Crystal	Symmetry	Theory	Predicted bandgap [eV]
Ti2NbSb	P42/mmc	ML-HSE06	0.0
Ac$_{3}$Zn$_{3}$Fe$_{2}$Ni$_{9}$O$_{22}$	#5	ML-HSE06	1.2
TiS	#1	ML-HSE06	0.0
Ba$_{2}$SrAg$_{3}$Bi$_{3}$Se$_{9}$	#11	ML-HSE06	1.3